crystal	symmetry	system	method	remark	transition level below conduction band (0/-1) [eV]
Na3HoAs2	P-3m1, #164	Nb(Ho) center	ML-HSE	further charges may be stable; 4f levels left out	0.17
PdS	P42/m, #84	As(S) center	ML-DD-RSH-CAM	further charges may be stable	0.14
NaCaCO3(OH)	P21212, #18	N(O) center	ML-DD-RSH-CAM	further charges may be stable	4.73
C14H8Cu2Ta6O	C2/c, #15	V(O) center	ML-HSE	further charges may be stable	0.39